formula & space group & functional & modulus of elasticity in tension [GPa] \\
\hline
CuTa$_{4}$Te$_{4}$ & Pbam & ML-r2SCAN+rVV10 & 49.1 \\
Ge$_{5}$Se$_{6}$Cl$_{8}$ & P$\bar{3}$ & ML-r2SCAN+rVV10 & 13.9 \\
Y$_{2}$LaPdGa$_{4}$ & Amm2 & ML-r2SCAN meta-GGA & 115 \\
PrTmInOsC & Cmm2 & ML-r2SCAN meta-GGA & 129 \\
Y$_{3}$BiCu$_{2}$O$_{8}$ & P4mm & ML-r2SCAN meta-GGA & 144 \\
Rb2BeSiTe2Se2 & C2/c & ML-r2SCAN+rVV10 & 22.8 \\
Ta$_{3}$HfCu$_{8}$ & C222$_{1}$ & ML-r2SCAN meta-GGA & 198 \\
Ta3NbAlSb3O16 & Pnna & ML-r2SCAN meta-GGA & 162 \\